Estimates for ideal, clean interfaces

{"formula": "orthorhombic Gd3NbO7 (010) on HfO2 (010) (Pbca)", "xc": "ML-predicted r2SCAN+rVV10", "work of separation [J/m²]": 2.19}
{"formula": "face-centered cubic Au (111) on monoclinic SrBi2O4 (100)", "xc": "ML-predicted r2SCAN+rVV10", "remark": "this method failed a lab check: work of separation", "work of separation [J/m²]": 0.55}
{"formula": "monoclinic Pt3Si (11-1) on orthorhombic TlF (100)", "xc": "ML-predicted r2SCAN+rVV10", "remark": "this method failed a lab check: work of separation", "work of separation [J/m²]": 0.84}
{"formula": "P6/mmm AlB2(0001) on Fm-3m Cu(100)", "xc": "ML-predicted r2SCAN+rVV10", "work of separation [J/m²]": 3.44}
{"formula": "Fm-3m CrN(100) on Pnma SrSnO3(010)", "xc": "ML-predicted r2SCAN+rVV10", "work of separation [J/m²]": 2.87}
{"formula": "rhombohedral NiS (11-20) on hexagonal MoP (10-11)", "xc": "ML-predicted r2SCAN+rVV10", "work of separation [J/m²]": 2.57}
{"formula": "Pb (001) on top of TiSi (110) (FeB type)", "xc": "ML-predicted r2SCAN+rVV10", "remark": "this method has passed no lab check, and failed one on pairs that react", "work of separation [J/m²]": 1.18}
{"formula": "L12-ordered CuAu3 (111) on hexagonal Pt2B (0001)", "xc": "ML-predicted r2SCAN+rVV10", "work of separation [J/m²]": 3.47}
{"formula": "Pnma Sb2S3(100) on I4/mmm Ba4As2O(001)", "xc": "ML-predicted r2SCAN+rVV10", "work of separation [J/m²]": 0.97}
{"formula": "cubic Laves phase YRh2 (110) on cubic HfB12 (110)", "xc": "ML-predicted r2SCAN+rVV10", "work of separation [J/m²]": 5.06}
{"formula": "hexagonal Ho (10-10) on cubic HfRu (100)", "xc": "ML-predicted r2SCAN+rVV10", "work of separation [J/m²]": 4.25}
{"formula": "ilmenite-type CaSnO3 (01-12) on cubic SnF3 (111)", "xc": "ML-predicted r2SCAN+rVV10", "work of separation [J/m²]": 1.16}
{"formula": "tetragonal ZnSnAs2 (110) on cubic AlAs (110)", "xc": "ML-predicted r2SCAN+rVV10", "work of separation [J/m²]": 1.74}
{"formula": "body-centered cubic Ta (110) on β-Co (110)", "xc": "ML-predicted r2SCAN+rVV10", "work of separation [J/m²]": 4.56}
{"formula": "Al (111) on top of HfSiO4 (101) (zircon type)", "xc": "ML-predicted r2SCAN+rVV10", "remark": "this method failed a lab check: a work of adhesion's change between two substrates", "work of separation [J/m²]": 1.24}
{"formula": "β-Co (100) on hexagonal AuSn (10-10)", "xc": "ML-predicted r2SCAN+rVV10", "work of separation [J/m²]": 2.49}
{"formula": "P63/mmc NiAs(10-10) on Fm-3m Au(111)", "xc": "ML-predicted r2SCAN+rVV10", "work of separation [J/m²]": 1.65}
{"formula": "R-3m Sr2NI(0001) on Immm CsO(011)", "xc": "ML-predicted r2SCAN+rVV10", "work of separation [J/m²]": 0.22}
{"formula": "B2 TmTl (111) on orthorhombic OsP2 (010)", "xc": "ML-predicted r2SCAN+rVV10", "remark": "this method failed a lab check: work of separation", "work of separation [J/m²]": 2.55}
{"formula": "orthorhombic PdSi (111) on orthorhombic Ag2O3 (110)", "xc": "ML-predicted r2SCAN+rVV10", "remark": "this method failed a lab check: work of separation", "work of separation [J/m²]": 5.27}
{"formula": "orthorhombic PtGe2 (110) on cubic Mg3P2 (110)", "xc": "ML-predicted r2SCAN+rVV10", "remark": "this method failed a lab check: work of separation", "work of separation [J/m²]": 1.24}
{"formula": "3C-Ag (111) on cubic Ar (110)", "xc": "ML-predicted r2SCAN+rVV10", "remark": "this method failed a lab check: work of separation", "work of separation [J/m²]": 0.17}
{"formula": "Ir(001) on NbB(111) (CrB structure)", "xc": "ML-predicted r2SCAN+rVV10", "remark": "this method has passed no lab check, and failed one on pairs that react", "work of separation [J/m²]": 6.12}
{"formula": "cubic LaMg2 (100) on tetragonal PbClF (001)", "xc": "ML-predicted r2SCAN+rVV10", "remark": "this method failed a lab check: work of separation", "work of separation [J/m²]": 1.16}
{"formula": "Pna21 BeSiN2(010) on Fmmm Cs2P3(001)", "xc": "ML-predicted r2SCAN+rVV10", "work of separation [J/m²]": 0.48}
{"formula": "trigonal Sm2O2S (0001) on 1:2 ordered perovskite Ba3MgNb2O9 (0001)", "xc": "ML-predicted r2SCAN+rVV10", "work of separation [J/m²]": 1.09}
{"formula": "orthorhombic GeAsSe (001) on MoSi2-type OsAl2 (001)", "xc": "ML-predicted r2SCAN+rVV10", "work of separation [J/m²]": 1.04}
{"formula": "B1 HoS (100) on monoclinic TaAs2 (20-1)", "xc": "ML-predicted r2SCAN+rVV10", "work of separation [J/m²]": 1.46}
{"formula": "cubic Ge (100) on tetragonal SnF4 (001)", "xc": "ML-predicted r2SCAN+rVV10", "work of separation [J/m²]": 1.29}
{"formula": "Pm-3n W(110) on Pnma LaInO3(001)", "xc": "ML-predicted r2SCAN+rVV10", "remark": "this method failed a lab check: work of separation", "work of separation [J/m²]": 2.76}
{"formula": "trigonal HfTe2 (0001) on rhombohedral Y2C (0001)", "xc": "ML-predicted r2SCAN+rVV10", "work of separation [J/m²]": 1.68}
{"formula": "tetragonal WSi2 (101) on monoclinic Ga2O3 (100)", "xc": "ML-predicted r2SCAN+rVV10", "remark": "this method failed a lab check: work of separation", "work of separation [J/m²]": 0.83}